Estimates from a network trained on simulations.

Q: What does ML-DFT-r2SCAN give for amorphous Ge21As9Te66Se4 (remark: a learned potential made the glass)?
A: The static dielectric constant ε_0 is 25.